Surrogate-model predictions

1. tetragonal iron palladium (001) on top of cubic yttrium nitride (100): ML-r2SCAN+rVV10 (remark: this method failed a lab check: work of separation) interface separation energy 2.48 J/m2